Rough figures, taken from calculations and perturbed at random

* polar orthorhombic HfO2, V_O defect immediately neighbouring Ti occupying one Hf site: approximate HSE06 binding energy (attraction positive) for Ti_Hf(-1) + v_O(0) → Ti_Hf–v_O(-1) 0.17 eV
* hexagonal GaN, B-on-Ga substitution and Mn at a site normally held by Ga side by side: approximate HSE06 binding energy for E_F pinned at the conduction band's bottom 0.09 eV
* 4H-SiC, complex of C on the Si site and a H atom at an interstitial site: approximate HSE06 binding energy for C_Si(0) + H_i(+1) → C_Si–H_i(+1) 1.77 eV
* alpha-quartz SiO2 (P3221), vacancy on the Si sublattice adjacent to Zr at a site normally held by Si: approximate HSE06 (remark: a lower state of Zr_Si–v_Si(+1) may be missing; Zr_Si–v_Si can rearrange into a lower defect) transition level below conduction band (+1/0) 6.77 eV
* beta-Ga2O3 (C2/m), Ge on the Ga site next to substitutional S on the O sublattice: approximate HSE06 (remark: Ge_Ga–S_O(+5) may not be converged; the host may rearrange around Ge_Ga–S_O(+5)) +5/+3 thermodynamic level (from VBM) 0.77 eV
* α-Al2O3 (R-3c), Zn atom occupying an Al site beside F substituting for O: approximate HSE06 transition level for 0/-2 relative to the VBM 7.14 eV
* monoclinic ZrO2, interstitial H atom with an extra O atom between lattice sites as its nearest neighbour: approximate HSE06 reaction energy gain for H_i(+1) + O_i(-2) → H_i–O_i(-1) 1.09 eV
* diamond cubic Si, In_Si-F_i complex: approximate HSE06 binding energy at E_F = mid-gap 0.9 eV
* wurtzite AlN (P63mc), Si_Al-Si_Al pair: approximate HSE06 binding energy (positive if they attract) (Si_Al(-1) + Si_Al(+1) → Si_Al–Si_Al(0)) 1.05 eV